Task: estimate the ML-DFT (r2SCAN) result for Nb2RhCu (space group P4mm).
Answer: predicted band gap 0.00 eV

Q: What does ML-HSE06 + spin-orbit coupling give for the In0.375Ga0.625As0.125Sb0.875/In0.5Ga0.5As0.375Sb0.625 interface on Ge(110) (remark: this method failed a lab check)?
A: The hole barrier from the first layer into the second is 0.22 eV.

Task: estimate the ML-r2SCAN+rVV10 result for TiS3(10-1) covered by Hf5Ge3(10-10), coincidence cell 2 (remark: this method failed a lab check).
Answer: work of separation 3.63 J/m²

Q: What does ML-DFT (r2SCAN) give for U(CN2)2 (space group Pbcn)?
A: The predicted band gap is 0.66 eV.

Q: What does ML-DFT (r2SCAN) give for a-SiO2/(Eu,Lu)O_x/a-HfO2 (interlayer with Eu:Lu = 50:50 and 10.9×10¹⁴ cations cm⁻²) (remark: a learned potential made the glass; this method failed a lab check; the HfO2 is largely crystalline)?
A: The threshold shift is -0.353 V.

Q: What does ML-r2SCAN, from the Fermi surface give for Au4Ru3TaO12 (space group Im-3m)?
A: The mean plasma frequency is 1.86 eV.

Q: What does ML-r2SCAN+D3 give for a-AsSbTeSe (atomic ratio As:Sb:Te:Se = 7:8:66:19) (remark: a learned potential made the glass)?
A: The formation energy is 0.06 eV/atom.

Task: estimate the ML-DFT (r2SCAN) result for KY3F10 (space group Fm-3m) (calculated at 300 K).
Answer: isotopically pure lattice thermal conductivity 2.87 W/(m K)